Surrogate-model predictions

When cubic SrO(100) deposited on tetragonal RbAlF₄(111) is calculated with ML-r2SCAN+rVV10, the work of separation is 0.6 J/m².
We ran ML-r2SCAN+rVV10 on fcc Ag(100) deposited on orthorhombic PdSi(011) and found that its work of separation is 2.1 J/m².
When rhombohedral YOF(0001) deposited on cubic BAs(111)A is calculated with ML-r2SCAN+rVV10, the work of separation is 0.4 J/m².
We ran ML-r2SCAN+rVV10 on Pm-3m RbGeI3(100) on I4/mmm Sr2TiO4(001) and found that its work of separation is 0.4 J/m².
When the CoSi₂(110)–AgMg(110) interface is calculated with ML-r2SCAN+rVV10 (remark: this method has passed no lab check, and failed one on pairs that react), the work of separation is 2.3 J/m².
When trigonal SrMg₂Sb₂(0001) deposited on fluorite ThO₂(111) is calculated with ML-r2SCAN+rVV10, the work of separation is 0.8 J/m².
We ran ML-r2SCAN+rVV10 on hexagonal Nd(0001) deposited on rhombohedral BiI₃(0001) (remark: this method failed a lab check: work of separation) and found that its work of separation is 1.3 J/m².
When Fm-3m Cu(100) on Pnma Ni3B(011) is calculated with ML-r2SCAN+rVV10, the work of separation is 3.6 J/m².